ML-DFT (r2SCAN) gives the (0 1 0) facet of orthorhombic BaNiF4 (No. 36) an ionization potential of 6.7 eV. ML-DFT (r2SCAN) predicts that the (2 1 0) facet of monoclinic LiV3O8 (No. 11) has an ionization potential of 8.1 eV.